Estimated by a model fitted to DFT

ML-r2SCAN+rVV10 gives SnSe(010) (Cmcm) deposited on SrMg2N2(0001) a W_sep of 0.64 J/m^2.
ML-r2SCAN+rVV10 predicts that AcCl3(10-10) deposited on SnO2(110) has a W_sep of 0.87 J/m^2.